## ZnBe3Te4 in C2/c, Te on Be's site
ML-DFT-HSE06 results
remark: further charges may be stable
trap level E_t − E_v (0/+): 0.55 eV

## MgPb3Se5S7 in P1, interstitial Se
ML-DFT-HSE06 results
remark: further charges may be stable
trap level E_t − E_v (0/+): 0.50 eV

## rooseveltite (bismuth arsenate), I replacing O
ML-DFT-HSE06 results
remark: further charges may be stable
trap level E_t − E_v (0/+): 3.11 eV

## Ba3MgSb2O9 in #164, Sn replacing Ba
ML-r²SCAN with HSE06 band edges results
remark: further charges may be stable
trap level E_t − E_v (0/+): 1.62 eV

## AlAs in P63mc, As on Al's site
ML-r²SCAN with HSE06 band edges results
remark: further charges may be stable
trap level E_t − E_v (0/+): 0.94 eV

## CuZn3InS5 in #1, Sr replacing Cu
ML-DFT-HSE06 results
remark: further charges may be stable
trap level E_t − E_v (0/+): 2.17 eV

## Zn4In2Sb2N5F27 in #15, Te replacing F
ML-DFT-HSE06 results
remark: further charges may be stable
trap level E_t − E_v (0/+): 2.71 eV

## TlGaCr2O8 in P-3m1, P on O's site
ML-DFT-HSE06 results
remark: further charges may be stable
trap level E_t − E_v (0/+): 2.66 eV

## barium gadolinium tantalate in #225, F replacing O
ML-DFT-HSE06 results
remark: further charges may be stable
trap level E_t − E_v (0/+): 4.83 eV

## CdGeN2 in I-42d, Sb on Ge's site
ML-r²SCAN with HSE06 band edges results
remark: further charges may be stable
trap level E_t − E_v (0/+): 2.02 eV

## bismuth scandate in #15, Cl replacing O
ML-r²SCAN with HSE06 band edges results
remark: further charges may be stable
trap level E_t − E_v (0/+): 3.48 eV

## KRaZn3AsP2 in #2, Zn on the P site
ML-DFT-HSE06 results
remark: further charges may be stable
trap level E_t − E_v (0/+): 0.47 eV

## Ge(SO3)2 in #205, missing O atom
ML-DFT-HSE06 results
remark: further charges may be stable
trap level E_t − E_v (0/+): 2.42 eV

## zinc-blende magnesium telluride, Mg self-interstitial
ML-DFT-HSE06 results
remark: further charges may be stable
trap level E_t − E_v (0/+): 2.80 eV

## In2S3 in Cc, In on S's site
ML-r²SCAN with HSE06 band edges results
remark: further charges may be stable
trap level E_t − E_v (0/+): 1.87 eV

## ScGaO3 in #62, Cr replacing Sc
ML-r²SCAN with HSE06 band edges results
remark: further charges may be stable
trap level E_t − E_v (0/+): 1.57 eV

## lithium hexathiohypodiphosphate in #164, F replacing S
ML-DD-RSH-CAM results
remark: further charges may be stable
trap level E_t − E_v (0/+): 1.94 eV

## K2AuP in #63, Ba replacing Au
ML-DFT-HSE06 results
remark: further charges may be stable
trap level E_t − E_v (0/+): 1.42 eV

## Cu6TaNbSe8 in #216, Mg replacing Cu
ML-r²SCAN with HSE06 band edges results
remark: further charges may be stable
trap level E_t − E_v (0/+): 1.50 eV

## C12H11N5O6S in #2, missing C atom
ML-DFT-HSE06 results
remark: further charges may be stable
trap level E_t − E_v (0/+): 0.16 eV

## ordoñezite (zinc antimonate), H at an interstitial site
ML-DFT-HSE06 results
remark: further charges may be stable
trap level E_t − E_v (0/+): 2.76 eV

## Rb2Se2 in #189, Ga replacing Se
ML-DD-RSH-CAM results
remark: further charges may be stable
trap level E_t − E_v (0/+): 1.86 eV

## Rb4ThMo4O16 in C2/c, Mn on Th's site
ML-DD-RSH-CAM results
remark: further charges may be stable
trap level E_t − E_v (0/+): 1.45 eV